## MgTiNi2Sb2 in I-42d
ML-r2SCAN meta-GGA results
hole effective mass in the ab plane: 0.66 m0

## BiIn2O5 in P1
ML-HSE06 hybrid DFT results
estimated smallest direct gap including spin–orbit coupling (SOC): 1.81 eV